Estimates from a network trained on simulations for real and hypothetical materials (not simulated directly)

Task: estimate the ML-DFT (r2SCAN) result for AlZn₂CaGe (I4̄m2, #119).
Answer: bulk-to-shear modulus ratio 1.64

Task: estimate the ML-DFT (r2SCAN) result for CoFeGe₂ (P3̄1m, #162).
Answer: VLT (10 nm film) 26.6 %